Approximate values from a learned model for known or invented materials.

Q: What does ML-r2SCAN on a learned potential's paths give for O vacancy migration in BAlO₃ (R3̄c) (ion charge: -2, path: the easiest)?
A: The diffusion energy barrier is 1.62 eV.

Task: estimate the ML-r2SCAN on a learned potential's paths result for Mo migration by the vacancy mechanism in Y3MoO7 (C2221) (charge: 1, path: the easiest).
Answer: diffusion energy barrier 2.05 eV

Task: estimate the ML-HSE06 on a learned potential's paths result for Ba vacancy migration in Ba₅Ge₈O₂₁ (C2/c) (ion charge: 2, path: the easiest).
Answer: diffusion energy barrier 1.19 eV

Q: What does ML-HSE06 on a learned potential's paths give for O vacancy migration in K₂TaSbO₆ (P4/mmm) (ion charge: -2, path: the easiest)?
A: The diffusion energy barrier is 0.91 eV.

Q: What does ML-r2SCAN on a learned potential's paths give for Mg vacancy migration in CuMg₂InSe₄ (I4̄2m) (ion charge: 2, path: the easiest)?
A: The diffusion energy barrier is 0.93 eV.

Task: estimate the ML-r2SCAN on a learned potential's paths result for Ca vacancy migration in Ca₃Sc₂O₅S (P1̄) (ion charge: 2, path: the easiest).
Answer: diffusion energy barrier 1.22 eV

Task: estimate the ML-r2SCAN on a learned potential's paths result for Sn vacancy migration in Ga₇Sn₆ (R3̄m) (path: the easiest).
Answer: diffusion energy barrier 0.37 eV

Task: estimate the ML-HSE06 on a learned potential's paths result for O vacancy migration in cubic double perovskite strontium aluminum niobate (ion charge: -2, path: the easiest).
Answer: diffusion energy barrier 0.80 eV

Task: estimate the ML-HSE06 on a learned potential's paths result for Bi migration by the vacancy mechanism in La3BiSn4O14 (R-3m) (charge: 2, path: the easiest).
Answer: diffusion energy barrier 3.08 eV

Q: What does ML-r2SCAN+rVV10 on a learned potential's paths give for interstitial Mg (Mgᵢ) diffusion in Mg₃Ga₂Hg₃Bi₄Se₁₄ (P4/m) (ion charge: 2, path: the easiest)?
A: The diffusion energy barrier is 0.82 eV.

Q: What does ML-r2SCAN on a learned potential's paths give for Li migration by the interstitial mechanism in CsLiMo3O10 (P21/m) (charge: 1, path: the easiest)?
A: The diffusion energy barrier is 0.52 eV.

Q: What does ML-r2SCAN on a learned potential's paths give for O vacancy migration in aluminum phosphate (P222₁) (ion charge: -2, path: the easiest)?
A: The diffusion energy barrier is 0.84 eV.

Q: What does ML-r2SCAN on a learned potential's paths give for Se vacancy migration in Pd₅AlSe (C2) (path: the easiest)?
A: The diffusion energy barrier is 1.81 eV.

Task: estimate the ML-r2SCAN+U on a learned potential's paths result for interstitial Ag (Agᵢ) diffusion in AgNiPaO₄ (Imma) (ion charge: 1, path: the easiest).
Answer: diffusion energy barrier 0.12 eV

Task: estimate the ML-r2SCAN+U on a learned potential's paths result for Ba migration by the vacancy mechanism in Ba3Mn2O7 (I4/mmm) (charge: 2, path: the easiest).
Answer: diffusion energy barrier 2.66 eV

Task: estimate the ML-HSE06 on a learned potential's paths result for O vacancy migration in Al₃PdN₃O₁₄ (R3̄) (ion charge: -2, path: the easiest).
Answer: diffusion energy barrier 1.36 eV

Task: estimate the ML-HSE06 on a learned potential's paths result for O vacancy migration in bismuth ferrite (Pna2₁) (ion charge: -2, path: the easiest).
Answer: diffusion energy barrier 0.59 eV

Q: What does ML-HSE06 on a learned potential's paths give for interstitial Se (Seᵢ) diffusion in ordered Mg₀.₁₂₅Zn₀.₈₇₅Se (F4̄3m) (path: the easiest)?
A: The diffusion energy barrier is 0.31 eV.

Task: estimate the ML-r2SCAN on a learned potential's paths result for Sr vacancy migration in Sr₃Si₂ (P4/mbm) (path: the easiest).
Answer: diffusion energy barrier 0.54 eV

Task: estimate the ML-HSE06 on a learned potential's paths result for O vacancy migration in Ni₂NbO₅ (Pbcm) (ion charge: -2, path: the easiest).
Answer: diffusion energy barrier 0.70 eV

Task: estimate the ML-r2SCAN on a learned potential's paths result for N vacancy migration in zirconium nitride (Fm3̄m) (path: the easiest).
Answer: diffusion energy barrier 3.23 eV

Task: estimate the ML-HSE06 on a learned potential's paths result for Mo migration by the vacancy mechanism in Sc18Mo2SeO36 (P-3) (charge: 2, path: the easiest).
Answer: diffusion energy barrier 2.78 eV

Q: What does ML-r2SCAN on a learned potential's paths give for interstitial H (Hᵢ) diffusion in C₂₂H₃₈Cl₂O₈P₂Pt (P1̄) (ion charge: 2, path: the easiest)?
A: The diffusion energy barrier is 0.59 eV.

Task: estimate the ML-r2SCAN on a learned potential's paths result for Au migration by the interstitial mechanism in Au2Zn3 (P-3m1) (path: the easiest).
Answer: diffusion energy barrier 0.28 eV

Task: estimate the ML-r2SCAN on a learned potential's paths result for Ge migration by the interstitial mechanism in Y2ZnGeO6 (P21/c) (charge: 2, path: the easiest).
Answer: diffusion energy barrier 0.95 eV

Q: What does ML-r2SCAN on a learned potential's paths give for N migration by the interstitial mechanism in ScBN2 (Pmc21) (path: the easiest)?
A: The diffusion energy barrier is 1.20 eV.

Q: What does ML-r2SCAN on a learned potential's paths give for Co vacancy migration in Co₂Au (P3) (path: the easiest)?
A: The diffusion energy barrier is 0.80 eV.

Q: What does ML-HSE06 on a learned potential's paths give for Na vacancy migration in CsNaSe (P4/nmm) (ion charge: 3, path: the easiest)?
A: The diffusion energy barrier is 0.57 eV.

Q: What does ML-r2SCAN on a learned potential's paths give for O vacancy migration in Ti₃PdO₈ (Immm) (path: the easiest)?
A: The diffusion energy barrier is 1.05 eV.

Q: What does ML-HSE06 on a learned potential's paths give for Cl vacancy migration in La₃Nd₅As₆Cl₄O₁₉ (P4) (ion charge: 1, path: the easiest)?
A: The diffusion energy barrier is 1.01 eV.

Q: What does ML-r2SCAN on a learned potential's paths give for Ra vacancy migration in RaSc₄O₇ (C2/c) (ion charge: 2, path: the easiest)?
A: The diffusion energy barrier is 1.90 eV.

Task: estimate the ML-HSE06 on a learned potential's paths result for interstitial O (Oᵢ) diffusion in CdCa₃O₄ (P4̄3m) (path: the easiest).
Answer: diffusion energy barrier 1.17 eV